Calculated results with some random noise added

According to approximate HSE06, the Ge_Si-Mg_Si complex in 4H-SiC has a ε(+1/0) referenced to the valence band edge of 0.75 eV. At the approximate HSE06 level, a vacancy left by a missing Al atom adjacent to a single Y atom replacing Al in sapphire (Al2O3) (remark: Y_Al–v_Al can rearrange into a lower defect) shows a -1/-3 level, VBM-referenced of 2.22 eV. According to approximate HSE06, the nearest-neighbour configuration of the Ta-on-Hf substitution and N at a site normally held by O in HfO2 (space group Pca21) has a thermodynamic charge transition level (+4/+3) from the valence band of 1.3 eV. According to approximate HSE06, the C_O-F_O pair in alpha-quartz SiO2 (space group P3221) (remark: the host may rearrange around C_O–F_O(+3); C_O–F_O(+3) may not be converged; C_O–F_O(+1) has rearranged away from the named sites) has a transition level above valence band (+3/+1) of 1.37 eV.